# Predictions of a model fitted to DFT for materials that may not exist

Compound & Space group & Method & Result \\
\hline
Os2Zn3P & P4/mmm & ML-DFT-r2SCAN & average linear thermal expansion coefficient at 300 K 10.3 ×10⁻⁶ K⁻¹ \\
CSO$_3$ClF$_3$ & P2$_1$/c & ML-DFT-r2SCAN & r2SCAN electronic dielectric constant 2.16 \\